Machine-learning estimates, not calculations

| compound | functional | remark | work of separation [J/m²] |
|---|---|---|---|
| I4/mmm Sr4As2O(001) on P21/c ZrO2(11-1) | surrogate r2SCAN+rVV10 | - | 0.7 |
| Ni(111) coating on VSi-terminated V3Si(001) | surrogate r2SCAN+rVV10 | this method has passed no lab check, and failed one on pairs that react | 4.94 |
| P-43m Cu3NbS4(100) on P63mc GaN(11-20) | surrogate r2SCAN+rVV10 | - | 1.17 |
| Pnma Ni2Ge(100) on P63/mmc Re(10-10) | surrogate r2SCAN+rVV10 | - | 4 |
| ScAuSn(110) with a NbGa3(001) overlayer | surrogate r2SCAN+rVV10 | this method failed a lab check: work of separation | 2.48 |
| TaN(11-20) [P-6m2] with a Pd3Sn(111) overlayer | surrogate r2SCAN+rVV10 | - | 3.22 |
| I4/m Ta4N5(001) on Pm-3m Ti3AlC(100) | surrogate r2SCAN+rVV10 | - | 3.5 |
| SrCl2(111) with a Ni2Si(101) overlayer | surrogate r2SCAN+rVV10 | this method failed a lab check: work of separation | 0.55 |
| Pm-3m HfRu(110) on F-43m CuBr(110) | surrogate r2SCAN+rVV10 | this method failed a lab check: work of separation | 1.88 |
| P6/mmm ZrB2(11-20) on Cm ScAl3N4(010) [wurtzite (11-20)] | surrogate r2SCAN+rVV10 | this method failed a lab check: work of separation | 2.57 |
| NaCl(100) with a Ra(100) overlayer | surrogate r2SCAN+rVV10 | this method failed a lab check: work of separation | 0.19 |
| TlBr(100) with a MgIn2S4(100) overlayer | surrogate r2SCAN+rVV10 | - | 0.36 |
| ZnCN2(110) with a Ta2C(0001) overlayer | surrogate r2SCAN+rVV10 | this method failed a lab check: work of separation | 1.85 |
| Cmc21 MoP2(010) on Fm-3m HfC(100) | surrogate r2SCAN+rVV10 | - | 1.86 |
| CuAl(001) with a SrTl(110) overlayer | surrogate r2SCAN+rVV10 | - | 2.15 |
| Tm(10-11) with a Tc(10-11) overlayer | surrogate r2SCAN+rVV10 | - | 3.88 |